Surrogate-model predictions

Nb5Te4(100)/PbF2(111) junction by estimated r²SCAN+rVV10 (remark: this method failed a lab check: work of separation) => ideal work of separation (W_sep) 0.51 J m-2
Ti6O(10-10)/TaSi2(10-11) junction by estimated r²SCAN+rVV10 => ideal work of separation (W_sep) 4.73 J m-2
P-31m Ta2N(11-2-1) on Fd-3m ZrMo2(111) by estimated r²SCAN+rVV10 => ideal work of separation (W_sep) 4.97 J m-2
cubic SrZrO3(100)/BaO2(001) junction by estimated r²SCAN+rVV10 => ideal work of separation (W_sep) 0.8 J m-2
Pm-3m HfRu(100) on P4/nmm LaOF(001) by estimated r²SCAN+rVV10 (remark: this method failed a lab check: work of separation) => ideal work of separation (W_sep) 1.61 J m-2
IrO2(110)/PdHg(101) junction by estimated r²SCAN+rVV10 => ideal work of separation (W_sep) 1.63 J m-2
P4/mmm CuAu(001) on Fd-3m Fe3O4(110) by estimated r²SCAN+rVV10 => ideal work of separation (W_sep) 1.81 J m-2
β-Co(111)/YGa2(10-11) junction by estimated r²SCAN+rVV10 => ideal work of separation (W_sep) 3.13 J m-2
P4/nmm Bi2OS2(001) on P21/m ZrSe3(001) by estimated r²SCAN+rVV10 => ideal work of separation (W_sep) 0.32 J m-2
PtIn2(111)/In(110) junction by estimated r²SCAN+rVV10 => ideal work of separation (W_sep) 1.27 J m-2
ScPt3(100)/WSe2(0001) junction by estimated r²SCAN+rVV10 (remark: this method failed a lab check: work of separation) => ideal work of separation (W_sep) 1.22 J m-2
Li2S(110)/LaInO3(001) junction by estimated r²SCAN+rVV10 => ideal work of separation (W_sep) 1.31 J m-2
P-3m1 ZrS2(0001) on Fd-3m C(110) by estimated r²SCAN+rVV10 => ideal work of separation (W_sep) 0.32 J m-2
CrO2(101)/NiCl2(0001) junction by estimated r²SCAN+rVV10 (remark: this method failed a lab check: work of separation) => ideal work of separation (W_sep) 0.32 J m-2
Ca(001) on In2O3(11−20) (corundum structure) by estimated r²SCAN+rVV10 (remark: this method failed a lab check: a work of adhesion's change between two substrates) => separation work 2.91 J m-2
AcH2(110)/Cu(111) junction by estimated r²SCAN+rVV10 => ideal work of separation (W_sep) 1.63 J m-2